Surrogate-model predictions.

ML-r²SCAN+rVV10 gives Cu(001) in contact with Mo₂N(001) (remark: this method failed a lab check) a reversible work per unit area to separate the interface into two free surfaces of 3.02 J/m^2.